# Output of a DFT surrogate (not calculations)

compound	symmetry	method	remark	result
Al₂AsPO₆	P2₁	ML-r2SCAN+rVV10	-	average electron effective mass 1.83 mₑ
Ti₀.₈₄Si₀.₁₆O₂ glass	-	ML-DFT-r2SCAN	a learned potential made the glass	low-frequency dielectric constant 22.6